Crystal & Space group & Functional & Shear modulus [GPa] \\
\hline
AgNi$_{15}$B$_{16}$ & Cm & ML-r2SCAN & 103 \\